Estimated by a model fitted to DFT

Calculations on Fd-3m LaMg2(111) on Fd-3m Ge(111) with ML-predicted r2SCAN+rVV10 (remark: this method failed a lab check: work of separation) yield a work of separation (WoS) of 2.41 J m-2.
Calculations on Pm-3m CsAu(110) grown on F-43m CdSe(100) with ML-predicted r2SCAN+rVV10 yield a work of separation (WoS) of 0.66 J m-2.
With ML-predicted r2SCAN+rVV10, we obtain for Pmmn CuTe(001) grown on P4₂/mnm SnO₂(110) (remark: this method failed a lab check: work of separation) a work of separation (WoS) of 0.38 J m-2.
With ML-predicted r2SCAN+rVV10, we obtain for Cmcm NbB(111) grown on Pm-3m ZrRu(100) a work of separation (WoS) of 5.2 J m-2.
Calculations on Pd(001)/Sc₂Si₂O₇(110) (thortveitite type) with ML-predicted r2SCAN+rVV10 (remark: this method failed a lab check: a work of adhesion's change between two substrates) yield an interfacial cleavage energy of 0.98 J m-2.
Calculations on Pnnm CuSe2(010) on P6/mmm AlB2(10-12) with ML-predicted r2SCAN+rVV10 yield a work of separation (WoS) of 1.92 J m-2.
With ML-predicted r2SCAN+rVV10, we obtain for R-3m RbLuSe2(10-14) on Pnma Rb2ZnCl4(010) a work of separation (WoS) of 0.42 J m-2.
With ML-predicted r2SCAN+rVV10, we obtain for R-3m Sb(0001) grown on Pm-3m HoTl(110) a work of separation (WoS) of 1.13 J m-2.
With ML-predicted r2SCAN+rVV10, we obtain for P-31m Ta₂N(0001) grown on Cmc2₁ Ge₂ON₂(010) (remark: this method failed a lab check: work of separation) a work of separation (WoS) of 4.89 J m-2.
Calculations on Fm-3m TiC(100) grown on Fm-3m NdSe(100) with ML-predicted r2SCAN+rVV10 yield a work of separation (WoS) of 1.58 J m-2.
With ML-predicted r2SCAN+rVV10, we obtain for Im-3m Cr(100) on Fd-3m SrPd2(111) a work of separation (WoS) of 2.03 J m-2.
Calculations on P6₃/mmc Co(0001) grown on C222₁ Y₃TaO₇(110) with ML-predicted r2SCAN+rVV10 (remark: this method failed a lab check: work of separation) yield a work of separation (WoS) of 1.55 J m-2.
With ML-predicted r2SCAN+rVV10, we obtain for P-3m1 Ta₂C(01-11) grown on Ia-3 Pr₂O₃(110) (remark: this method failed a lab check: work of separation) a work of separation (WoS) of 1.87 J m-2.
With ML-predicted r2SCAN+rVV10, we obtain for Pm-3m YZn(100) grown on P4/mmm FePt(001) a work of separation (WoS) of 3.79 J m-2.
Calculations on P6/mmm YCu₅(0001) grown on Fd-3m Ti₂C(100) with ML-predicted r2SCAN+rVV10 yield a work of separation (WoS) of 2.89 J m-2.
With ML-predicted r2SCAN+rVV10, we obtain for Pnma ZrGe(001) grown on P6₃/mmc Ti₂AlN(0001) a work of separation (WoS) of 3.78 J m-2.
With ML-predicted r2SCAN+rVV10, we obtain for P4₂/mnm RuO₂(101) grown on Cmcm InBr(010) (remark: this method failed a lab check: work of separation) a work of separation (WoS) of 0.97 J m-2.
With ML-predicted r2SCAN+rVV10, we obtain for Pm-3m MgAu(111) grown on Fm-3m Co₂MnAl(111) a work of separation (WoS) of 2.85 J m-2.
Calculations on Pm-3m YAg(110) on Cmcm TaB(010) with ML-predicted r2SCAN+rVV10 yield a work of separation (WoS) of 3.37 J m-2.
Calculations on P-3m1 PtSe₂(0001) grown on P6/mmm SrAg₅(11-21) with ML-predicted r2SCAN+rVV10 yield a work of separation (WoS) of 1.04 J m-2.
Calculations on P63/mmc Tm(10-10) on Fm-3m NaBr(100) with ML-predicted r2SCAN+rVV10 (remark: this method failed a lab check: work of separation) yield a work of separation (WoS) of 0.5 J m-2.
Calculations on P4/mmm TiAlN₂(001) [rock salt (100)] grown on R3m CsGeI₃(11-20) with ML-predicted r2SCAN+rVV10 (remark: this method failed a lab check: work of separation) yield a work of separation (WoS) of 0.6 J m-2.
With ML-predicted r2SCAN+rVV10, we obtain for P4/mmm NbRu(111) grown on Pm-3m VTc(111) a work of separation (WoS) of 5.13 J m-2.
Calculations on P-3m1 ZrTe₂(0001) grown on Cmcm Ta₃N₅(001) with ML-predicted r2SCAN+rVV10 (remark: this method failed a lab check: work of separation) yield a work of separation (WoS) of 0.59 J m-2.